Machine-learning estimates, not calculations

{"formula": "HfO2", "sg": "Pca21", "case": "Mg on Hf's site next to interstitial K", "xc": "surrogate HSE06", "remark": "shallow levels aren't counted", "charge-state transition level (−/+) referenced to the VBM [eV]": 1.02}
{"formula": "4H-silicon carbide", "sg": "P63mc, hexagonal", "case": "nearest-neighbor Pd_Si–Si_C pair", "xc": "surrogate HSE06", "remark": "shallow levels aren't counted", "charge-state transition level (0/+) referenced to the VBM [eV]": 0.88}
{"formula": "h-boron nitride", "sg": "P63/mmc, hexagonal", "case": "nearest-neighbor Nb_B–Sc_B pair", "xc": "ML-HSE06", "remark": "shallow levels aren't counted", "acceptor ionization energy (−/0) [eV]": 4.61}
{"formula": "wurtzite AlN", "sg": "P63mc", "case": "P on N's site next to Zr on Al's site", "xc": "ML-HSE06", "remark": "shallow levels aren't counted", "charge-state transition level (+/2+) referenced to the VBM [eV]": 0.42}
{"formula": "wurtzite gallium nitride", "sg": "P63mc, hexagonal", "case": "nearest-neighbor Mg_Ga–Mn_i pair", "xc": "ML-predicted HSE06", "remark": "shallow levels aren't counted", "charge-state transition level (0/+) referenced to the VBM [eV]": 2.21}
{"formula": "ceria (CeO2)", "sg": "Fm-3m, cubic", "case": "nearest-neighbor F_O–Cu_i pair", "xc": "surrogate HSE06", "remark": "shallow levels aren't counted", "charge-state transition level (2+/3+) referenced to the VBM [eV]": 1.63}
{"formula": "diamond cubic silicon", "sg": "Fd-3m, cubic", "case": "nearest-neighbor Re_Si–Cr_i pair", "xc": "surrogate HSE06", "remark": "shallow levels aren't counted", "charge-state transition level (+/2+) referenced to the VBM [eV]": 0.31}
{"formula": "rutile germanium dioxide", "case": "nearest-neighbor Cd_Ge–H_i pair", "xc": "ML-estimated HSE06", "remark": "shallow levels aren't counted", "charge-state transition level (0/+) referenced to the VBM [eV]": 0.46}
{"formula": "beta-gallium oxide", "case": "nearest-neighbor F_i–F_i pair", "xc": "estimated HSE06", "remark": "shallow levels aren't counted", "charge-state transition level (2−/−) referenced to the VBM [eV]": 1.81}
{"formula": "HZO", "sg": "Pc, monoclinic", "case": "nearest-neighbor Ga_Hf–In_Hf pair, an ordered alloy", "xc": "ML-estimated HSE06", "remark": "shallow levels aren't counted", "charge-state transition level (4−/2−) referenced to the VBM [eV]": 5.4}
{"formula": "zinc-blende gallium arsenide", "sg": "F-43m, cubic", "case": "nearest-neighbor Mn_i–Mn_i pair", "xc": "ML-HSE06", "remark": "shallow levels aren't counted", "charge-state transition level (+/2+) referenced to the VBM [eV]": 0.65}
{"formula": "zinc-blende gallium phosphide", "case": "nearest-neighbor Cd_Ga–N_i pair", "xc": "ML-HSE06", "remark": "shallow levels aren't counted", "charge-state transition level (2−/−) referenced to the VBM [eV]": 1.63}
{"formula": "α-quartz SiO2", "sg": "P3221", "case": "B on Si's site next to interstitial Cu", "xc": "ML-predicted HSE06", "remark": "shallow levels aren't counted", "charge-state transition level (0/+) referenced to the VBM [eV]": 2.74}
{"formula": "theta-alumina", "case": "nearest-neighbor In_Al–N_O pair", "xc": "ML-predicted HSE06", "remark": "shallow levels aren't counted", "charge-state transition level (+/2+) referenced to the VBM [eV]": 0.45}
{"formula": "monoclinic zirconia", "sg": "P21/c, monoclinic", "case": "nearest-neighbor Zn_Zr–C_i pair", "xc": "ML-HSE06", "remark": "shallow levels aren't counted", "charge-state transition level (2−/−) referenced to the VBM [eV]": 3.72}
{"formula": "beta-silicon nitride", "case": "nearest-neighbor Al_Si–Na_i pair", "xc": "estimated HSE06", "remark": "shallow levels aren't counted", "charge-state transition level (0/+) referenced to the VBM [eV]": 0.02}